Machine-learning estimates, not calculations

[estimated r2SCAN] Cu2O, Fe atom at an interstitial site, q = +1, cuprite: diffusion barrier = 0.46 eV
[ML-predicted r2SCAN] zinc-blende GaP, interstitially diffusing Sb, q = -1: migration barrier = 0.9 eV
[ML-HSE06] Al2O3 (space group C2/m), Pd_i, q = +1, θ-phase: rate-limiting migration barrier = 0.34 eV
[ML-r2SCAN] SiC (space group P63mc), interstitially diffusing Ti [0], 4H: migration barrier = 2.64 eV
[ML-predicted HSE06] ZnSe, vacancy-mediated F_Se (V_Se partner), q = +3, zinc-blende: migration energy = 1.45 eV
[surrogate r2SCAN] GeO2 (space group P42/mnm), migration of interstitial tellurium, rutile, charge 0: rate-limiting migration barrier = 0.67 eV
[ML-r2SCAN] wurtzite ZnO, B(Zn) diffusing via V(Zn) carrying total charge -1: activation energy for migration = 1.85 eV
[ML-predicted r2SCAN] HfO2, interstitial Al in charge state -1, monoclinic: diffusion barrier = 2.24 eV
[ML-estimated r2SCAN] CdTe (space group F-43m), Ta on interstitial sites carrying total charge 0, zinc-blende: long-range migration barrier = 0.87 eV
[surrogate r2SCAN] ZrO2 (space group P21/c), Al(Zr) diffusing via V(Zr) in the -5 charge state, monoclinic: migration energy = 2.2 eV
[surrogate r2SCAN] Ru, Te_Ru bound to a nearest-neighbour Ru vacancy, hcp: hopping barrier for long-range diffusion = 2.42 eV
[ML-HSE06] LiTaO3 (space group R3c), migration of interstitial N, rhombohedral, charge -1: energy barrier for diffusion (excluding formation) = 1.04 eV
[estimated r2SCAN] BeO (space group P63mc), -1 state of the Sc_Be-V_Be pair, wurtzite: kinetic barrier to long-range diffusion = 2.32 eV
[ML-predicted r2SCAN] CaF2, mobile interstitial Ga carrying total charge +3, fluorite-type: migration barrier = 1.96 eV
[ML-predicted r2SCAN] bixbyite Sc2O3, S on O moving with a neighbouring V_O in the 0 charge state: activation energy for migration = 3.07 eV
[ML-estimated r2SCAN] YOF, interstitial Sn atom [+4], rhombohedral: diffusion barrier = 2.45 eV
[ML-predicted r2SCAN] Y2O3 (space group Ia-3), B_int(-1), bixbyite: long-range migration barrier = 1.69 eV
[ML-HSE06] LaAlO3, Si interstitial with charge 0, rhombohedral: energy barrier for diffusion (excluding formation) = 1.44 eV
[ML-predicted r2SCAN] hcp Ti, La_Ti with a neighbouring V_Ti: migration enthalpy = 1.05 eV
[ML-r2SCAN] zinc-blende ZnS, W atom at an interstitial site [+1]: activation energy for migration = 1.04 eV
[ML-predicted r2SCAN] orthorhombic YF3, Au interstitial in charge state +2: hopping barrier for long-range diffusion = 1.61 eV
[ML-r2SCAN] anatase TiO2, Cr atom at an interstitial site carrying total charge +1: rate-limiting migration barrier = 0.95 eV
[ML-estimated r2SCAN] InP (space group F-43m), substitutional I on the P sublattice diffusing with a P vacancy carrying total charge +1, zinc-blende: migration barrier = 2.41 eV
[surrogate r2SCAN] BAs (space group F-43m), Mo_int in charge state +2, zinc-blende: energy barrier for diffusion (excluding formation) = 2.26 eV
[surrogate r2SCAN] SnO (space group P4/nmm), interstitially diffusing Zr with charge +4, tetragonal: migration energy = 1.36 eV
[ML-estimated r2SCAN] bixbyite In2O3, interstitially diffusing Ta carrying total charge +3: activation energy for migration = 1.71 eV
[ML-predicted r2SCAN] C (space group Fd-3m), interstitially diffusing Pt, q = +2, diamond-cubic: activation energy for migration = 3.46 eV
[ML-r2SCAN] La2O3 (space group P-3m1), Ta migration by the interstitial mechanism, hexagonal, charge +4: diffusion barrier = 1.8 eV
[ML-predicted HSE06] SrTiO3 (space group I4/mcm), vacancy-assisted F on O sites (with V_O) with charge +1, tetragonal: migration enthalpy = 2 eV
[ML-predicted HSE06] ZnTe (space group F-43m), Cu migration by the interstitial mechanism, zinc-blende, charge 0: kinetic barrier to long-range diffusion = 0.29 eV
[ML-r2SCAN] bulk 2H-WS2, Ga(i) in charge state +1: migration barrier = 1.34 eV
[ML-r2SCAN] AlAs (space group F-43m), C migration by the vacancy mechanism, zinc-blende, on As's site, paired with a vacancy of As, charge +2: migration barrier = 2.37 eV